As for Cs3Na6Ag6Sb5, its ML-estimated electron affinity is 2.32 electronvolts.